{"compound": "K(110) on BaO(001) (rock salt structure)", "method": "ML-r²SCAN+rVV10", "interface spacing [Å]": 3.18}
{"compound": "CuAl2-type Ni2B (101) with an Ag (111) overlayer", "method": "ML-r²SCAN+rVV10", "interface spacing [Å]": 1.97}